crystal, space group, functional, remark, result
MgInAlTe2Se2, "P1, no. 1", ML-HSE06, -, estimated bandgap 2.43 eV
Sc2ZrIr3, "P4/mmm, no. 123", ML-r2SCAN, -, K0 182 GPa
amorphous Si48Nb29N18H5 at 2.643 g/cm³, -, ML-r2SCAN, a learned potential made the glass, ε(0) 17.2
amorphous Ga15Sb14Te48Se23, -, ML-r2SCAN+rVV10, a learned potential made the glass, density 5.42 g/cm³